Estimated by a model fitted to DFT

When a tetragonal AgAlSe2 (101)/cubic InAs (100) stack is calculated with estimated r²SCAN+rVV10, the W_sep is 0.8 J/m^2. When I4/mmm NbGa3(001) on Pnma Ni2Si(001) is calculated with estimated r²SCAN+rVV10, the W_sep is 3.3 J/m^2.